Pm-3m CsBr(110) on Fdd2 Sr3P4(100), fit 2 by ML-r2SCAN+rVV10 (remark: this method failed a lab check) → work of separation per unit area 0.41 J m-2
Zr5Ge3(10-10) [P6_3/mcm] with a Gd2BiO2(001) [I4/mmm] overlayer by ML-r2SCAN+rVV10 (remark: this method failed a lab check) → work of separation per unit area 2.81 J m-2
ZnS(100) [F-43m] with a HoAs(100) [Fm-3m] overlayer by ML-r2SCAN+rVV10 (remark: this method failed a lab check) → work of separation per unit area 0.96 J m-2
Ni3Sn4(100) [C2/m] with a MgAl2O4(100) [Fd-3m] overlayer by ML-r2SCAN+rVV10 (remark: this method failed a lab check) → work of separation per unit area 1.98 J m-2